Surrogate-model predictions

Compound	Functional	Remark	Result
Pnnm FeAs<sub>2</sub>(010)/P-3m1 Ba<sub>3</sub>MgNb<sub>2</sub>O<sub>9</sub>(0001) interface	ML-r²SCAN+rVV10	-	work of separation (WoS) 0.63 J/m2
P6<sub>3</sub>/mmc Co(10-10)/Pm-3m ScPt<sub>3</sub>(110) interface	ML-r²SCAN+rVV10	-	work of separation (WoS) 4.32 J/m2
P6/mmm AlB<sub>2</sub>(0001)/P-3m1 Ba<sub>3</sub>MgNb<sub>2</sub>O<sub>9</sub>(0001) interface	ML-r²SCAN+rVV10	this method failed a lab check: work of separation	work of separation (WoS) 1.53 J/m2
P63/mmc Hf3Al3C5(0001) on P42/mnm MoO2(101)	ML-r²SCAN+rVV10	-	work of separation (WoS) 3.42 J/m2
Imma BaAg<sub>2</sub>(011)/F-43m GaAs(110) interface	ML-r²SCAN+rVV10	this method failed a lab check: work of separation	work of separation (WoS) 1.06 J/m2
F-43m CdS(110)/R-3m B<sub>6</sub>P(10-11) interface	ML-r²SCAN+rVV10	-	work of separation (WoS) 1.78 J/m2
Imm2 SrSi<sub>6</sub>N<sub>8</sub>(100)/Fm-3m CaO(100) interface	ML-r²SCAN+rVV10	-	work of separation (WoS) 1.5 J/m2
P-31m Ta<sub>2</sub>N(0001)/I4/mmm Cs<sub>2</sub>HgO<sub>2</sub>(001) interface	ML-r²SCAN+rVV10	this method failed a lab check: work of separation	work of separation (WoS) 0.88 J/m2
Pt(111) coating on Ti<sub>2</sub>N(110)	ML-r²SCAN+rVV10	this method has passed no lab check, and failed one on pairs that react	interfacial cleavage energy 4.89 J/m2
Pnma Cr<sub>3</sub>C(011)/Ibam Ti<sub>6</sub>Ge<sub>5</sub>(010) interface	ML-r²SCAN+rVV10	-	work of separation (WoS) 4.89 J/m2
P-6m2 WC(10-10)/P6<sub>3</sub>/mmc Cd(0001) interface	ML-r²SCAN+rVV10	-	work of separation (WoS) 1.38 J/m2
Fddd TiGe<sub>2</sub>(010)/P6<sub>3</sub>/mmc Re(10-10) interface	ML-r²SCAN+rVV10	-	work of separation (WoS) 3.7 J/m2
Pm-3m PaIr<sub>3</sub>(111)/R3m NiS(10-11) interface	ML-r²SCAN+rVV10	-	work of separation (WoS) 2.97 J/m2
P-6m2 WN(10-10) on I41/amd BaCu2O2(100)	ML-r²SCAN+rVV10	this method failed a lab check: work of separation	work of separation (WoS) 0.95 J/m2
P2<sub>1</sub>3 PtAl(111)/P6<sub>3</sub>/m Nb<sub>3</sub>Se<sub>4</sub>(11-20) interface	ML-r²SCAN+rVV10	-	work of separation (WoS) 1.37 J/m2
P4/mmm PdHg(111)/P-6m2 NbN(10-10) interface	ML-r²SCAN+rVV10	-	work of separation (WoS) 1.57 J/m2
Im-3m Cr(111) on Fm-3m ScSb(100)	ML-r²SCAN+rVV10	-	work of separation (WoS) 2.06 J/m2
P6<sub>3</sub>/mmc Ta<sub>2</sub>GaC(0001)/P4<sub>2</sub>/mnm RuO<sub>2</sub>(100) interface	ML-r²SCAN+rVV10	-	work of separation (WoS) 5.28 J/m2
P6<sub>3</sub>/mmc NiSb(0001)/Fm-3m Li<sub>3</sub>Sb(111) interface	ML-r²SCAN+rVV10	this method failed a lab check: work of separation	work of separation (WoS) 1.61 J/m2
P4/mmm NbRu(101)/Fm-3m NaF(100) interface	ML-r²SCAN+rVV10	this method failed a lab check: work of separation	work of separation (WoS) 0.73 J/m2
P-42<sub>1</sub>c Pd<sub>4</sub>S(110)/Cmcm SrSn(010) interface	ML-r²SCAN+rVV10	-	work of separation (WoS) 2.31 J/m2
Im-3m Na(110)/R-3m B(11-20) interface	ML-r²SCAN+rVV10	this method failed a lab check: work of separation	work of separation (WoS) 1.48 J/m2
P4/mmm TiAl(101)/Pm-3m ScPt<sub>3</sub>(111) interface	ML-r²SCAN+rVV10	-	work of separation (WoS) 4.8 J/m2
P4<sub>2</sub>/mnm Ti<sub>2</sub>N(111)/Cmcm Hf<sub>3</sub>AlN(001) interface	ML-r²SCAN+rVV10	-	work of separation (WoS) 3.67 J/m2